Surrogate-model predictions

* monoclinic HfO2, complex of indium in place of one hafnium atom and a Mn_i interstitial: ML-HSE06 stabilization energy of the pair in In_Hf(-1) + Mn_i(+3) → In_Hf–Mn_i(+2) 1.13 eV
* 3C-SiC, fluorine atom at an interstitial site beside silver at a carbon site: surrogate HSE06 binding energy for Ag_C(0) + F_i(-1) → Ag_C–F_i(-1) 1.32 eV
* diamond cubic Si (Fd-3m), Ag on the Si site next to a Si_i interstitial: ML-predicted HSE06 energy lowering upon pairing, Ag_Si(0) + Si_i(0) → Ag_Si–Si_i(0) 3.09 eV
* alpha-quartz SiO2 (P3221), Zn on Si's site next to a vacancy of O: estimated HSE06 pair binding energy for a Fermi level at mid-gap 2.29 eV